Estimated by a model fitted to DFT

The zinc-zirconium pair (Zn_Sc–Zr_Sc) in cubic scandia was studied in ML-hybrid DFT (HSE06) (remark: shallow levels aren't counted), where its E(0/2-) - E_VBM equals 5.26 eV.
The selenium-iron pair (Se_N–Fe_i) in GaN (gallium(III) nitride) was studied in ML-estimated hybrid DFT (HSE06) (remark: shallow levels aren't counted), where its E(2+/+) - E_VBM equals 2.03 eV.
Within surrogate hybrid DFT (HSE06), Pd on Si's site next to Pt on Si's site in diamond cubic Si in Fd-3m (remark: shallow levels aren't counted) is found to have an E(0/-) - E_VBM of 0.83 eV.
The aluminum-silicon pair (Al_Ge–Si_O) in argutite (germania) was studied in ML-predicted hybrid DFT (HSE06) (remark: shallow levels aren't counted), where its E(3+/+) - E_VBM equals 2.09 eV.
Within surrogate hybrid DFT (HSE06), Na on Si's site next to Ta on Si's site in beta-Si3N4 in P63/m (remark: shallow levels aren't counted) is found to have an E(0/-) - E_VBM of 1.75 eV.
C on Mg's site next to C on O's site in MgO in Fm-3m was studied in ML-hybrid DFT (HSE06) (remark: shallow levels aren't counted), where its E(2+/+) - E_VBM equals 2.28 eV.
The cadmium-carbon pair (Cd_Ga–C_i) in monoclinic gallium(III) oxide was studied in ML-predicted hybrid DFT (HSE06) (remark: shallow levels aren't counted), where its E(2+/+) - E_VBM equals 0.33 eV.
The chlorine-chromium pair (Cl_O–Cr_i) in Si2N2O (disilicon dinitride oxide) in Cmc21 was studied in estimated hybrid DFT (HSE06) (remark: shallow levels aren't counted), where its E(+/0) - E_VBM equals 4.3 eV.